# Learned estimates of DFT results for real and hypothetical materials (not simulated directly)

BiTc2O4 (Cc)
functional: ML-r2SCAN
crystallographic density D<sub>x</sub>: 8.32 g/cm3